Calculated results with some random noise added

Calculations on Mg on the Hf site next to an extra, interstitial Li atom in m-HfO2 with approximate HSE06 (remark: some electrons of Li_i(-1) may be the host's own) yield a binding energy when E_F lies at the conduction band's bottom of 0.79 eV.